These calculated values have been blurred a little, so none is exact.

At the approximate hybrid DFT (HSE06) level, the binding energy of the complex (positive if bound) for neutral pair from neutral constituents for the Hf-Sr pair (Hf_Al–Sr_La) in rhombohedral LaAlO3 (R-3c) is about 5.4 eV.
In the case of the Sn-vacancy pair (Sn_In–V_In) in bixbyite In2O3 (Ia-3), the binding energy of the complex (positive if bound) for neutral pair from neutral constituents from approximate hybrid DFT (HSE06) is about 1.07 eV.
Question: For the C-Y pair (C_O–Y_Al) in corundum (Al2O3), what is the binding energy of the complex (positive if bound) for neutral pair from neutral constituents in approximate hybrid DFT (HSE06)? Answer: about 0.56 eV.
[approximate hybrid DFT (HSE06)] The binding energy of the complex (positive if bound) for neutral pair from neutral constituents for the Mg-Si pair (Mg_Ga–Si_Ga) in zinc blende GaAs (F-43m) is 1.2 eV.
The entry for B on Si's site next to Zn on Si's site in diamond cubic Si (Fd-3m) records the approximate hybrid DFT (HSE06) binding energy of the complex (positive if bound) for neutral pair from neutral constituents as about 0.9 eV.
